ML estimates for known or invented materials.

Mg2Ir5SrB2 (space group P4/mbm), (211) surface
functional: ML-r²SCAN
adsorption energy of H by r2SCAN: -1.12 eV